Calculated results with some random noise added

cubic Y2O3, Ca occupying one Y site and the Y monovacancy side by side by approximate HSE06 (remark: the host may rearrange around Ca_Y–v_Y(0); the host may rearrange around v_Y(+1)) -> binding energy (positive if they attract) (Ca_Y(-1) + v_Y(+1) → Ca_Y–v_Y(0)) 0.57 eV
monoclinic ZrO2 (P21/c), nearest-neighbour pair of one Sr atom in place of a host Zr atom and the Ta_Zr substitutional defect by approximate HSE06 (remark: the host may rearrange around Sr_Zr–Ta_Zr(+1); the host may rearrange around Sr_Zr(0)) -> energy released by the reaction Sr_Zr(0) + Ta_Zr(+1) → Sr_Zr–Ta_Zr(+1) 0.04 eV
α-quartz SiO2, complex of C at an O site and S substituting for O by approximate HSE06 (remark: C_O–S_O(-2) has rearranged away from the named sites) -> reaction energy gain for C_O(-2) + S_O(0) → C_O–S_O(-2) 1.45 eV
β-Ga2O3 (C2/m), F at a site normally held by O next to Zn at a site normally held by Ga by approximate HSE06 -> fixed-charge binding energy for F_O(+1) + Zn_Ga(-1) → F_O–Zn_Ga(0) 0.96 eV
polar orthorhombic HfO2, Ta substituting for Hf paired with a H atom at an interstitial site by approximate HSE06 -> energy released by the reaction Ta_Hf(+1) + H_i(-1) → Ta_Hf–H_i(0) 1.29 eV
ZB GaAs, N substituting for As next to Te in place of one As atom by approximate HSE06 -> binding energy of the neutral pair 0.1 eV
α-Al2O3 (R-3c), Ca on Al's site next to Zr on Al's site by approximate HSE06 -> binding energy of the +1 complex -0.02 eV
zinc-blende CdTe, complex of substitutional As on the Te sublattice and As at a Te site by approximate HSE06 -> binding energy evaluated at the conduction band's bottom -0.21 eV
C (Fd-3m), Sn at a site normally held by C and Al on the C sublattice side by side by approximate HSE06 -> binding energy (attraction positive) for Al_C(0) + Sn_C(0) → Al_C–Sn_C(0) 0.61 eV
silicon, Au on Si's site next to Se on Si's site by approximate HSE06 -> binding energy with the Fermi level at the conduction band's bottom 1.85 eV
4H-SiC (P63mc), nearest-neighbor pair of interstitial oxygen and a B_Si substitution by approximate HSE06 (remark: B_Si–O_i can rearrange into a lower defect) -> binding energy (positive if they attract) (between neutral defects) 2.06 eV
bulk hexagonal BN, vacant nitrogen site beside boron substituting for nitrogen by approximate HSE06 -> binding energy (positive if they attract) (B_N(0) + v_N(0) → B_N–v_N(0)) 2.31 eV